Estimates from a network trained on simulations for real and hypothetical materials.

Formula	Symmetry	Method	Maximum polar LO phonon wavenumber [cm-1]
Ca2TaSi7O18	I222	ML-r2SCAN	1222
Li2BeCdAs2	P-1	ML-r2SCAN	526